Machine-learning estimates, not calculations

{"compound": "Si2N2O", "space_group": "Cmc21", "system": "Ga on N's site next to interstitial Be", "method": "ML-estimated HSE06", "remark": "shallow levels aren't counted", "triple donor level (+3/+2) above E_v [eV]": 0.24}